Properties predicted by machine learning (not simulated directly)

Calculations on the SiGe (96.875% Ge)/SiGe (12.5% Ge) heterojunction grown on Si₀.₇₅Ge₀.₂₅(001) with ML-HSE06+SOC (remark: this method failed a lab check) yield an electron barrier from the first layer into the second of -0.42 eV.

Calculations on the MgZnO (31.25% Mg)/AlGaN (31.25% Al) heterojunction grown on GaN(101̄0) with ML-HSE06+SOC (remark: this method failed a lab check) yield an electron barrier from the first layer into the second of 0.27 eV.

With ML-HSE06+SOC, we obtain for Al0.125Ga0.875As0.625Sb0.375/Al0.6875Ga0.3125Sb on InAs(001) (remark: this method failed a lab check) an electron barrier from the first layer into the second of 0.85 eV.

With ML-HSE06+SOC, we obtain for Si0.03125Ge0.96875/Si0.75Ge0.25 on Si0.5Ge0.5(001) (remark: this method failed a lab check) an electron barrier from the first layer into the second of -0.47 eV.

Calculations on the In₀.₆₈₇₅Ga₀.₃₁₂₅As₀.₅₆₂₅Sb₀.₄₃₇₅/InPSb (50% Sb) heterojunction grown on Zn₀.₅₇₅Cd₀.₄₂₅Se(001) with ML-HSE06+SOC (remark: this method failed a lab check) yield an electron barrier from the first layer into the second of 0.20 eV.

Calculations on In0.375Ga0.625N/Al0.125Ga0.875N on GaN(0001) with ML-HSE06+SOC (remark: this method failed a lab check) yield an electron barrier from the first layer into the second of 1.10 eV.

Calculations on Al0.75Ga0.25N/In0.25Ga0.75N on Al0.0625Ga0.9375N(0001) with ML-HSE06+SOC (remark: this method failed a lab check) yield an electron barrier from the first layer into the second of -1.56 eV.

With ML-HSE06+SOC, we obtain for the AlGaAs (81.25% Al)/AlGaAs (87.5% Al) heterojunction grown on In₀.₃₇₅Ga₀.₆₂₅As(001) (remark: this method failed a lab check) an electron barrier from the first layer into the second of -0.03 eV.

Calculations on the AlGaAs (68.75% Al)/GaAsP (18.75% P) heterojunction grown on ZnS₀.₉₃₇₅Se₀.₀₆₂₅(001) with ML-HSE06+SOC (remark: this method failed a lab check) yield an electron barrier from the first layer into the second of 0.30 eV.

With ML-HSE06+SOC, we obtain for the GaSb/InAlAs (56.25% In) heterojunction grown on InAs(001) (remark: this method failed a lab check) an electron barrier from the first layer into the second of -0.39 eV.

With ML-HSE06+SOC, we obtain for the InGaAs (50% In)/GaPSb (18.75% Sb) heterojunction grown on GaAs(001) (remark: this method failed a lab check) an electron barrier from the first layer into the second of 0.54 eV.

With ML-HSE06+SOC, we obtain for the MgS/Hg₀.₃₇₅Zn₀.₆₂₅S₀.₅₆₂₅Se₀.₄₃₇₅ heterojunction grown on In₀.₁₈₇₅Al₀.₁₈₇₅Ga₀.₆₂₅As(110) (remark: this method failed a lab check) an electron barrier from the first layer into the second of -1.48 eV.